Estimated by a model fitted to DFT

Within surrogate r2SCAN, Au interstitial migration in monoclinic zirconium(IV) oxide (+2 charge state) is found to have a migration barrier of 3.16 eV.
C migration by the interstitial mechanism in AlAs [F-43m] (zinc-blende, charge +2) was studied in surrogate HSE06, where its migration barrier equals 0.99 eV.
Within estimated r2SCAN, Re interstitial migration in anatase titanium(IV) oxide (+1 charge state) is found to have a migration barrier of 1.82 eV.
Vacancy-mediated Fe diffusion on the Al sublattice in θ-aluminum(III) oxide (-2 charge state) was studied in ML-r2SCAN, where its migration barrier equals 2.76 eV.